Estimates, from a fitted model

Columns: ML-estimated zero-frequency dielectric constant; ML-estimated modulus of compression [GPa]
Rb2MgTiO4: 9, 57
TlCuH6O7: 7.9, 32.6
Cd2TiO4: 18, 144
Li6NCl3: 9, 34.9
CsAgCrP2O9: 7.8, 38.7
NiWN2: 21, 273
Er2Mg2O5: 16, 150
Ba2EuTaO6: 36, 132
Mg7B4Se13: 9, 38.1
BFO: 3.7, 15.9
CaFeBO4: 13, 123
YH3C3O6: 6.5, 41.0
NiAs2F12: 4.2, 20.4
Hf3SnBr8: 9, 24.4
CaMgGe3O8: 9, 121
manganese germanium diarsenide: 16, 57
GdVGeO6: 15, 136
Bi4FO8Ta: 80, 77
Mg0.98Zn0.02V2O6: 12, 69
Li3YB2O6: 9, 86
NaGaN2: 11, 88
MgSnSb2O8: 12, 188
Ge3(SbO3)4: 10, 37.5
Ba3Sr2Ta4Se15: 30, 39.6